Estimates, from a fitted model

# ML-estimated compression modulus [GPa]; ML-estimated heat of formation [eV/atom]
Na(IrAs3)4 is 127, -0.42
Eu2GeAs2 is 49.8, -1.06
KFeAs is 35.2, -0.40
YbCaSi4N7 (P63mc) is 182, -1.53
Ca4Si7O18 is 176, -3.25
CaFe1.44Co0.56As2 is 62, -0.60
Zr2IrS is 165, -1.30
Ca2TiGeO6 (Fm-3m) is 178, -3.03